The following values are all machine-learning estimates of the named functional's results, rather than calculations or measurements. Some random noise has been added.

Within estimated DFT-HSE06, the interstitial trapping energy for the dopant-decorated vacancy Se2V in diamond cubic Si (Fd-3m) after capturing a single aluminum interstitial (remark: all defects neutral) comes to 4.11 eV.
The short answer is that the estimated DFT-HSE06 E_bind (neutral defects, energy cost of separating the pair) for a vacancy of Ge next to Hf on Ge's site in zinc-blende SiGe (F-43m, an ordered alloy) is 2.6 eV.
The estimated DFT-HSE06 prediction for the interstitial trapping energy (energy before capture minus energy after, neutral charge states throughout) of the complex formed when tantalum at an interstitial site joins the dopant-decorated vacancy ZnV in α-germanium is about 2.98 eV.
At the estimated DFT-HSE06 level, the neutral-interstitial binding energy for the complex formed when interstitial hafnium joins the MgV cluster in diamond-cubic Ge (#227) is about 2.63 eV.
For the binding energy E_b for neutral pair from neutral constituents (positive if bound) of B on Si's site next to Bi on Si's site in zinc-blende SiGe (F-43m, an ordered alloy), estimated DFT-HSE06 yields 1.5 eV.
